Output of a DFT surrogate for known or invented materials

Within ML-DFT-r2SCAN, Ti2Os (P-3m1) is found to have a bulk elastic modulus of 197 GPa.
Within ML-r²SCAN+rVV10, Sr6IrCu (C2/m) is found to have a formation enthalpy of -0.06 eV per atom.
Within ML-DFT-r2SCAN, the Tc impurity in Cu at T = 400 K is found to have a grain-boundary segregation free energy ΔG_seg of -0.31 eV.
YCr4P2 (P42/mnm) was studied in ML-DFT-r2SCAN, where its bulk elastic modulus equals 98 GPa.
silver antimony sulfide (C2/c) was studied in ML-DFT-r2SCAN, where its bulk elastic modulus equals 23.6 GPa.
Within ML-DFT-r2SCAN, Sr2CaZn3F12 (R-3m) is found to have an estimated electronic band gap of 5.21 eV.
the Zn0.625Cd0.375S0.9375Te0.0625/ZnTe0.625S0.375 heterojunction, pseudomorphic on Zn0.6875Cd0.3125Se(001) was studied in ML-HSE06 with spin–orbit coupling (remark: this method failed a lab check), where its conduction band discontinuity ΔEc (positive if higher in ZnS0.375Te0.625) equals 0.55 eV.
Within ML-r²SCAN with hybrid band edges, the amorphous Si0.9Ca0.1O1.9/Ge insulator-semiconductor interface (remark: a learned potential made the glass; this method failed a lab check) is found to have a CBO (Si0.9Ca0.1O1.9 minus Ge) of 4.14 eV.
KCeLiTe3 (Cmcm) was studied in ML-r²SCAN+rVV10, where its hole mass equals 1.81 m_e.
The O self-interstitial in germania (P-3m1) (growth conditions most conducive to defect formation) was studied in ML-r²SCAN+rVV10 with HSE06 band edges (remark: further charges may be stable), where its energy of defect formation with the Fermi level at the gap centre equals 3.66 eV.
Within ML-r²SCAN with hybrid band edges, the amorphous B0.9Al0.1O1.5/InP insulator-semiconductor interface (remark: a learned potential made the glass; this method failed a lab check) is found to have a CBO (B0.9Al0.1O1.5 minus InP) of 4.94 eV.
the ordered MgGa0.5Al0.5 (11-1) surface (C2/m) was studied in ML-RPBE, where its adsorption energy of atomic hydrogen at the GGA-RPBE level equals 0.00 eV.
A neutral O vacancy in SrCaFeAlO5 (P212121) (O-rich) was studied in ML-DFT-r2SCAN, where its defect formation enthalpy ΔHf equals 4.45 eV.
glassy Te62Ga18S15Sb5 was studied in ML-DFT-r2SCAN (remark: a learned potential made the glass), where its εs equals 28.0.
Lu3Ni deposited on amorphous HfSiO4 was studied in ML-DFT-r2SCAN (remark: a learned potential made the glass; this method failed a lab check), where its effective work function equals 3.72 eV.
the Cd0.375Hg0.625Te/Zn0.3125Hg0.6875Te heterojunction, pseudomorphic on CdTe(001) was studied in ML-HSE06 with spin–orbit coupling (remark: this method failed a lab check), where its valence band discontinuity ΔEv (positive if higher in Hg0.625Cd0.375Te) equals -0.07 eV.
Within ML-DFT-HSE06, ordered Hg0.25Cd0.75Te (Amm2) is found to have a high-frequency dielectric constant of 7.93.
Within ML-r²SCAN+rVV10 with HSE06 band edges, LaPb3(111) on a LaGaO3(001) substrate, lattice match 2 (remark: this method failed a lab check) is found to have a Schottky barrier to the conduction band of 1.72 eV.
Within ML-r²SCAN+rVV10, the Sb3AsSe4Br4 (1-10) surface (P1) is found to have a surface energy per unit area of 0.21 J/m².
Cr2Fe6Co3SeO18 (R-3m) was studied in ML-DFT-r2SCAN, where its G equals 78 GPa.
ReSbGeO8 (C2221) was studied in ML-DFT-HSE06, where its estimated electronic band gap equals 3.60 eV.
Within ML-r²SCAN+rVV10 with HSE06 band edges, the Td-MoTe2–monolayer WS2 interface (remark: this method failed a lab check) is found to have a Schottky barrier to the conduction band of 0.95 eV.
Within ML-r²SCAN+D4, calcium selenate (Pca21) (remark: without LO-TO splitting) is found to have a maximum zone-center phonon frequency (no LO-TO splitting) of 931 1/cm.
Within ML-DFT-r2SCAN, the neutral O vacancy in Sr4CuFeO8 (Cmmm) (O-rich) is found to have a defect formation enthalpy ΔHf of 0.53 eV.